ML estimates for possibly hypothetical materials (not simulated directly):

non-crystalline Zn47S33Se14Al6 by ML-r2SCAN+rVV10 (remark: a learned potential made the glass) → gravimetric density 4.20 g/cm^3
non-crystalline Zn0.54Ga0.39In0.07O1.23 by ML-r2SCAN+rVV10 (remark: a learned potential made the glass) → gravimetric density 5.48 g/cm^3
amorphous Ge37Si7S27Ga29 by ML-r2SCAN+rVV10 (remark: a learned potential made the glass) → gravimetric density 4.34 g/cm^3
non-crystalline Nb2O5-TiO2-HfO2 (30.7 mol% Nb2O5 and 17 mol% HfO2, balance TiO2) by ML-r2SCAN+rVV10 (remark: a learned potential made the glass) → gravimetric density 4.86 g/cm^3
non-crystalline Se75Si11Te11Ge3 by ML-r2SCAN+rVV10 (remark: a learned potential made the glass) → gravimetric density 4.15 g/cm^3
amorphous Si60Te31Ag5S4 by ML-r2SCAN+rVV10 (remark: a learned potential made the glass) → gravimetric density 4.08 g/cm^3
amorphous Zr82B11Zn7 by ML-r²SCAN (remark: a learned potential made the glass) → gravimetric density 6.43 g/cm^3
amorphous Zn60Sn21Sb19 oxide by ML-r2SCAN+rVV10 (remark: a learned potential made the glass) → gravimetric density 6.06 g/cm^3
a-Fe69Ta18B13 by ML-r²SCAN (remark: a learned potential made the glass) → gravimetric density 9.99 g/cm^3
amorphous Ti71Zn15In14 oxide by ML-r2SCAN+rVV10 (remark: a learned potential made the glass) → gravimetric density 4.57 g/cm^3
non-crystalline Se49Sb47Te4 by ML-r2SCAN+rVV10 (remark: a learned potential made the glass) → gravimetric density 5.39 g/cm^3
non-crystalline Ge46Sb27Te27 by ML-r2SCAN+rVV10 (remark: a learned potential made the glass) → gravimetric density 5.66 g/cm^3
non-crystalline ZnO-SnO2-Al2O3 (35.4 mol% SnO2 and 10.5 mol% Al2O3, balance ZnO) by ML-r2SCAN+rVV10 (remark: a learned potential made the glass) → gravimetric density 5.60 g/cm^3
non-crystalline Nb2O5-La2O3-TiO2 (35.8 mol% Nb2O5 and 26.8 mol% La2O3, balance TiO2) by ML-r2SCAN+rVV10 (remark: a learned potential made the glass) → gravimetric density 5.12 g/cm^3
non-crystalline Te80Ge12As8 by ML-r2SCAN+rVV10 (remark: a learned potential made the glass) → gravimetric density 5.49 g/cm^3
a-Co68Y32 by ML-r²SCAN (remark: a learned potential made the glass) → gravimetric density 6.66 g/cm^3